AlO$_{11}$Ta$_6$ [#12] | ML-HSE06 | estimated band gap: 0.55 eV
NaRbSe$_3$Si [#12] | ML-HSE06 | estimated band gap: 3.00 eV
Be5I2O12 [R3] | ML-HSE06 | estimated band gap: 3.89 eV
C3H7NO2S [P1] | ML-HSE06 | estimated band gap: 5.57 eV